Machine-learning estimates for known or invented materials (not simulated directly)

Calculations on Ge at the P position in iridium diphosphide (IrP$_2$) (space group P2$_1$/c) with ML-r2SCAN with HSE06 band edges (remark: further charges may be stable) yield a transition level above valence band (0/-1) of 0.0 eV.